Estimated by a model fitted to DFT

{"compound": "Cmcm YSi(111) on Pm-3m RbCaF3(100)", "method": "surrogate r2SCAN+rVV10", "remark": "this method failed a lab check: work of separation", "work of separation (WoS) [J m⁻²]": 0.8}
{"compound": "Ti3AlN(110) (Pm-3m)/BiInO3(010) (Pna2_1) interface", "method": "surrogate r2SCAN+rVV10", "remark": "this method failed a lab check: work of separation", "work of separation (WoS) [J m⁻²]": 4.3}